# Surrogate-model predictions for materials that may not exist

[an ML model of a dielectric-dependent hybrid + spin-orbit coupling] BaSn0.5Ge0.5O3/PbTiO3 on SrZrO3(001) (remark: this method failed a lab check): conduction band step from the first layer to the second layer = 1.54 eV